Surrogate-model predictions for materials that may not exist (not calculations).

At the ML-HSE06 level, Ag3 Ge2 K1 O6 (No. 12) shows an estimated direct band gap of 2.32 eV.

According to ML-r2SCAN shifted to the HSE06 gap + spin-orbit coupling, Al1 K1 Po2 (No. 140) has a 589 nm absorption coefficient due to k-conserving transitions of 7.5 per μm.

At the ML-r2SCAN+rVV10 level, S5 Sn1 Tm2 (No. 44) shows a B/G ratio of 1.98.

According to ML-r2SCAN+rVV10, ZrMg2Te6 (C2/m) has a second-order elastic constant C$_{44}$ of 17.9 GPa.

According to ML-r2SCAN+rVV10, Be2 Ni5 Pd5 (No. 12) has a μ_0M_s of 0.300 T.

According to ML-r2SCAN+rVV10, C$_{12}$H$_{14}$CuP$_4$O$_4$ (No. 43) has a hydrostatic pressure coefficient of the energy gap of -26 meV/GPa.

According to ML-r²SCAN, Al7 Si1 Sr2 (No. 99) has a modulus of elasticity of 84 GPa.

At the ML-r²SCAN level, Ag1 Ir1 Sr4 (No. 15) shows a modulus of elasticity of 26.7 GPa.

According to ML-r2SCAN+rVV10, H1 Hf4 N7 (No. 166) (at T = 300 K) has a phonon frequency below which 50% of the heat is carried of 67.8 cm-1.

At the ML-r²SCAN level, In2 Ir1 Mn1 Pt2 Y2 (No. 8) shows a spectral reflectance R(λ) at 550 nm of 49.4 %.

At the ML-r2SCAN and r2SCAN+rVV10 level, Na1 O1 Rb1 (No. 129) shows a lattice contribution to the static dielectric constant of 8.6.

According to ML-r2SCAN with HSE06 band edges, the point defect W$_{i}$ in Ba1 O6 Pd1 W1 (No. 149) (at the chemical potential limit most favorable to the defect) (remark: further charges may be stable) has a ΔE$_f$(q = -1) with the Fermi energy at the VBM of 8.42 eV.